Estimates, from a fitted model

Table. ML-estimated rigidity modulus [GPa].
Mo0.94Au0.06: 98
Mg18Ga5N17: 66
Cr2AlN: 103
Ta0.7Nb0.3C0.98: 215
SrNiSb: 27.7
Fe4F6O: 35.9
Ni3C4: 88
Pnma CrF6: 7.7
LaAl0.11Ni4.89: 60
Rb2Te3S2O14: 19.4
Na0.968Nd0.03Al0.97Mg0.032Si2O6: 84
Eu6Au: 9.6
EuGaCu: 26.2
IrP2.88B0.12: 108
Ge0.62Sn0.38: 35.3
Lu2Al3Ni: 60